orthorhombic GaMgY2O2 (Ama2), O vacancy migration, path: the easiest; ML-r2SCAN+rVV10 on a learned potential's paths; diffusion barrier 1.60 eV
tetragonal bismuth dioxide (P42/mnm), O vacancy migration, ion charge: -2, path: the easiest; ML-r2SCAN+U on a learned potential's paths; diffusion barrier 0.81 eV
cubic RhCo (P213), Co_i diffusion, path: the easiest; ML-r2SCAN on a learned potential's paths; diffusion barrier 0.40 eV
monoclinic PrHF10Bi2 (P21/m), H vacancy migration, ion charge: 1, path: the easiest; ML-HSE06 on a learned potential's paths; diffusion barrier 1.32 eV
hexagonal RhAu (P63/mmc), Au vacancy migration, path: the easiest; ML-r2SCAN on a learned potential's paths; diffusion barrier 0.67 eV
tetragonal PdBi2O4 (P4/ncc), Pd vacancy migration, ion charge: 2, path: the easiest; ML-HSE06 on a learned potential's paths; diffusion barrier 1.90 eV
hexagonal Al3RhTi2 (P63/mmc), Ti_i diffusion, path: the easiest; ML-r2SCAN on a learned potential's paths; diffusion barrier 0.74 eV
Ra2LaTaO6 (C2/m), O migration by the vacancy mechanism, path: the easiest; ML-r2SCAN+rVV10 on a learned potential's paths; diffusion barrier 0.52 eV
tetragonal SrBa2BN3 (P4/mmm), Sr vacancy migration, ion charge: 2, path: the easiest; ML-HSE06 on a learned potential's paths; diffusion barrier 1.13 eV
tetragonal Cd2KGe2 (I4/mmm), Ge vacancy migration, path: the easiest; ML-r2SCAN on a learned potential's paths; diffusion barrier 0.87 eV
rhombohedral Cd2Sc2Tb (R3m), Cd_i diffusion, path: the easiest; ML-r2SCAN on a learned potential's paths; diffusion barrier 0.32 eV
triclinic Bi3AsO7 (P-1), As vacancy migration, ion charge: 3, path: the easiest; ML-HSE06 on a learned potential's paths; diffusion barrier 2.07 eV
rhombohedral CdNa4P2 (R-3m), Cd vacancy migration, ion charge: 3, path: the easiest; ML-HSE06 on a learned potential's paths; diffusion barrier 0.85 eV
HfCO4 (P-1), O migration by the vacancy mechanism, charge: -2, path: the easiest; ML-HSE06 on a learned potential's paths; diffusion barrier 0.83 eV
CuAl2O4 (Fd-3m), O migration by the vacancy mechanism, charge: -2, path: the easiest; ML-r2SCAN on a learned potential's paths; diffusion barrier 0.64 eV
tetragonal Mn2SrO2 (I41/amd), Mn_i diffusion, ion charge: 1, path: the easiest; ML-HSE06 on a learned potential's paths; diffusion barrier 0.76 eV
Sr3Ge2O7 (I4/mmm), Sr migration by the interstitial mechanism, charge: 2, path: the easiest; ML-r2SCAN on a learned potential's paths; diffusion barrier 1.28 eV
tetragonal Ga2Ni2Yb (I4/mmm), Yb vacancy migration, path: the easiest; ML-r2SCAN on a learned potential's paths; diffusion barrier 2.40 eV
tetragonal SnAlLiS4 (I-4), Sn vacancy migration, ion charge: 2, path: the easiest; ML-HSE06 on a learned potential's paths; diffusion barrier 1.19 eV
tetragonal GaInCu2Te4 (I-42m), Cu vacancy migration, ion charge: 1, path: the easiest; ML-HSE06 on a learned potential's paths; diffusion barrier 1.02 eV
triclinic BeHgCu2O5 (P1), O vacancy migration, ion charge: -2, path: the easiest; ML-HSE06 on a learned potential's paths; diffusion barrier 0.95 eV
trigonal Zn2NaKP2 (P-3m1), Na_i diffusion, ion charge: 2, path: the easiest; ML-HSE06 on a learned potential's paths; diffusion barrier 0.40 eV
tetragonal Pd10Tl2Y3Se6 (P4/mmm), Se_i diffusion, path: the easiest; ML-r2SCAN on a learned potential's paths; diffusion barrier 0.75 eV
orthorhombic Ga6Ir5Co (Cmmm), Ir vacancy migration, path: the easiest; ML-r2SCAN on a learned potential's paths; diffusion barrier 2.41 eV